Estimates, from a fitted model

For each compound: ML-estimated bulk modulus [GPa]; ML-estimated formation enthalpy [eV/atom]; ML-estimated elastic modulus [GPa]; ML-estimated linear thermal expansion coefficient [10⁻⁶/K]; ML-estimated heat conductivity [W m⁻¹ K⁻¹]
GaZr2N 170 -1.3 238 8 22.8
La2.46Ca0.54Te4 54 -1.8 65 15 0.81
Ir2In2S7 80 -0.58 101 9 6.4
Ba0.92Ni4Sb6.56Si5.44 90 -0.31 121 11 14.3
LaO2 150 -3.3 162 13 6.0
AlTi6BC4 180 -0.9 335 9 29.8
PtPd22 (space group Fd-3m) 200 -0.02 136 12 61
MnGeAu2 110 -0.13 48.0 18 14.8
CaCN 64 -0.66 63 13 7.4
MgCs2C2O6 40 -2.1 46.9 23 1.66
Nd2Ga4O9 160 -2.8 193 7.9 6.6
PrBAsO0.9F0.1 90 -2.0 111 10 3.52
Fe2.9Al0.1O4 180 -1.7 169 10 6.4
Pt0.75S0.25Ni0.94O2 180 -1.0 168 8 6.8
Tm2Sn2SO10 120 -2.6 130 7.2 2.94
GaLi3H6 24 -0.22 51 28 2.96
Ca2P3FeO11 80 -2.8 108 9 3.28
Sc2Zr 65 -0.11 81 9 14.2
Eu0.6Sm0.4 15 -0.07 24.7 27 2.93
Cd2Cr2H2O9 47 -1.5 55 13 2.47
GeCr6O8 170 -2.1 208 9 4.62
PtGeO3 90 -1.3 110 7.2 17.7
La2Te2.1W0.9O12 90 -2.3 117 9 1.80
TeH 11 0.08 16.9 26 2.97